# Machine-learning estimates (not simulated directly)

Sr2TiAlCu7Ir (space group P-4m2) / ML-r²SCAN / shear modulus: 32 GPa
P63/mmc Mg(0001) on I4/mmm Sr2TiO4(001) / ML-r2SCAN+rVV10 with HSE06 band edges (remark: this method failed a lab check) / electron barrier: 0.1 eV
bilayer PbAs2S4 / ML-r2SCAN+rVV10 (remark: this method failed a lab check) / work of separation: 0.30 J/m²
R-3m RbLuO2(10-14)/P41212 SiO2(001) heterostructure / ML-r2SCAN+rVV10 with HSE06 band edges / valence offset (film less substrate): 2.8 eV
glassy (In2O3)0.4(Al2O3)0.31(Ga2O3)0.29 / ML-r2SCAN+rVV10 (remark: a learned potential made the glass) / Young's modulus: 118 GPa
melt-quenched amorphous W70Ta30 (at.%) / ML-r²SCAN (remark: a learned potential made the glass) / formation energy: 0.3 eV/atom
Mg5Te4Se (space group R-3m), (10-17) facet / ML-r2SCAN+rVV10 / surface energy: 0.5 J/m2
TaTi6Nb2In3 (space group P3) / ML-r²SCAN / plasma frequency: 2.0 eV